Crystal & Symmetry & Functional & Shear modulus [GPa] \\
\hline
CoIrSb6 & Pccm & ML-r²SCAN & 67 \\
tetragonal BiRhGeO₆ & P4₂nm & ML-r2SCAN+U & 90 \\